Estimated by a model fitted to DFT

Within ML-predicted r2SCAN+rVV10, the MoSi2 (101)/BaH2 (100) interface (remark: this method failed a lab check: work of separation) is found to have a separation work of 1.48 J/m2.
Within ML-predicted r2SCAN+rVV10, Cu(001) on TaN-ended Ta2N(10−11) (ε-Fe2N structure) (remark: this method has passed no lab check, and failed one on pairs that react) is found to have an ideal work of separation (W_sep) of 2.67 J/m2.
the NaBr (100)/SrMoO4 (001) interface was studied in ML-predicted r2SCAN+rVV10, where its separation work equals 0.31 J/m2.
the Pd (111)/RbAu (100) interface was studied in ML-predicted r2SCAN+rVV10 (remark: this method failed a lab check: work of separation), where its separation work equals 1.58 J/m2.
Within ML-predicted r2SCAN+rVV10, the PdTe (10-10)/YSF (0001) interface (remark: this method failed a lab check: work of separation) is found to have a separation work of 0.27 J/m2.
the Pt2B (10-10)/CsS (010) interface was studied in ML-predicted r2SCAN+rVV10 (remark: this method failed a lab check: work of separation), where its separation work equals 0.91 J/m2.
Fm-3m Co2FeAl(100) on Immm LiC(101) was studied in ML-predicted r2SCAN+rVV10 (remark: this method failed a lab check: work of separation), where its separation work equals 2.35 J/m2.
the Co2FeSi (110)/cubic CdS (110) interface was studied in ML-predicted r2SCAN+rVV10 (remark: this method failed a lab check: work of separation), where its separation work equals 1.7 J/m2.
Within ML-predicted r2SCAN+rVV10, the SnF4 (001)/Ba2ZrO4 (001) interface is found to have a separation work of 0.42 J/m2.
Within ML-predicted r2SCAN+rVV10, Pnnm CuSe2(001) on P4/mbm Hf3Si2(111) is found to have a separation work of 3.77 J/m2.
the TiSi (210)/InNbO4 (010) interface was studied in ML-predicted r2SCAN+rVV10 (remark: this method failed a lab check: work of separation), where its separation work equals 1.74 J/m2.
the LaTe (100)/Ta3Al2C (100) interface was studied in ML-predicted r2SCAN+rVV10, where its separation work equals 1.88 J/m2.
R-3m NaHoS2(10-14) on F-43m ZnSe(110) was studied in ML-predicted r2SCAN+rVV10, where its separation work equals 0.54 J/m2.
the Ra (100)/TaON (100) interface was studied in ML-predicted r2SCAN+rVV10 (remark: this method failed a lab check: work of separation), where its separation work equals 1.48 J/m2.
the Ni3Sn4 (100)/ZrGe2 (010) interface was studied in ML-predicted r2SCAN+rVV10, where its separation work equals 2.9 J/m2.
the NiSi2 (110)/CuTe (001) interface was studied in ML-predicted r2SCAN+rVV10, where its separation work equals 0.48 J/m2.
Within ML-predicted r2SCAN+rVV10, the Zn (0001)/CuRhO2 (11-20) interface (remark: this method failed a lab check: work of separation) is found to have a separation work of 2 J/m2.
Within ML-predicted r2SCAN+rVV10, the IrO2 (101)/Ca4As2O (001) interface (remark: this method failed a lab check: work of separation) is found to have a separation work of 1.75 J/m2.
Within ML-predicted r2SCAN+rVV10, the Zr3Te (110)/LaCd (110) interface is found to have a separation work of 2.49 J/m2.
the FeAl6 (001)/Nb3Ge (111) interface was studied in ML-predicted r2SCAN+rVV10, where its separation work equals 3.64 J/m2.
the MgCu2 (110)/SiC2N4 (100) interface was studied in ML-predicted r2SCAN+rVV10 (remark: this method failed a lab check: work of separation), where its separation work equals 0.97 J/m2.
the RuO2 (100)/TiC (100) interface was studied in ML-predicted r2SCAN+rVV10, where its separation work equals 2.4 J/m2.
Within ML-predicted r2SCAN+rVV10, the Si3Ge (110) [diamond structure (100)]/CaWO4 (001) interface is found to have a separation work of 1.45 J/m2.
Within ML-predicted r2SCAN+rVV10, the Ca (100)/SrSnO3 (010) interface (remark: this method failed a lab check: work of separation) is found to have a separation work of 3.43 J/m2.